cubic BN(110) grown on CsPbCl3(110) by ML-r2SCAN+rVV10 with HSE06 band edges -> valence offset (film less substrate) -1.96 eV
ordered Hg0.5Cd0.5Te (space group Cm, No. 8) by ML-r2SCAN+rVV10 -> shear modulus 12.7 GPa